None of the values below was calculated or measured; each is a machine-learned estimate of what the named method would yield. Some random noise has been added.

Entry for Sn at a site normally held by Si at the boundary between Si(110) and a film of Ti3Pt5 (remark: an idealized interface): ML-predicted r2SCAN energy of segregation (dopant at the optimal interface site minus dopant in the semiconductor) = about 0.0 eV.
Within ML-predicted HSE06, the association energy (energy released on pairing, with all species neutral) for a pair of adjacent defects in HfO2 (P21/c) comprising the Zr_i defect and C occupying one Hf site comes to 4.5 eV.
The ML-predicted r2SCAN result for the relaxed separation work (lower of the values for leaving the impurity on the film or on the substrate) of Au(111) in contact with monoclinic tungsten trioxide-type WO3(001) across an interface containing H at an areal density of 9.2 nm^-2 (remark: not checked against measurements) is 0.13 J/m2.
The ML-predicted HSE06 value of the defect-pair binding energy for the nearest-neighbour pair of Cd at a site normally held by Mo and Zr occupying one Mo site in monolayer MoSe2 (remark: all defects neutral) is 1.2 eV.
Turning to a single C atom replacing Ge in the first coordination shell of the Sc-on-Ge substitution in SiGe, the ML-predicted HSE06 binding energy (cost of moving the two defects far apart, all species neutral) amounts to 0.4 eV.
Modelling the Cu(001)/FeSi-type CoSi(110) stack with a sheet density of 5.5e14 Si atoms per cm² between the layers (remark: not checked against measurements) with ML-predicted r2SCAN, one finds that the work of separation is 2.71 J/m².
The short answer is that the ML-predicted HSE06 binding energy for one Na atom adsorbed on the sheet and P occupying one Se site in adjacent positions in the monolayer MoSe2 lattice (remark: all defects neutral) is 2.31 eV.
Going by ML-predicted r2SCAN, the energy of segregation (dopant at the optimal interface site minus dopant in the semiconductor) for Ti at an interstitial site at the junction of MoAl5 and Si(111) (remark: an idealized interface) should be about -1.44 eV.
The value we adopt for the ML-predicted HSE06 neutral complex binding energy of one Si atom in place of a host O atom as a nearest neighbour of an extra S atom between lattice sites in rutile GeO2 is about 4.9 eV.
The complex binding energy (sum of the two neutral formation energies minus that of the neutral pair) for the Ta_i defect directly beside the Cu interstitial in wurtzite GaN, according to ML-predicted HSE06, is 1.8 eV.
